Neural-network predictions for real and hypothetical materials (not calculations).

[ML-r2SCAN+rVV10 with HSE06 band edges] film of Ag(111) on NaCl(110): Ec − EF at the interface = 2.8 eV
[ML-r2SCAN+rVV10 with HSE06 band edges] film of Ti(0001) on quartz-structured SiO2(0001): Ec − EF at the interface = 2.1 eV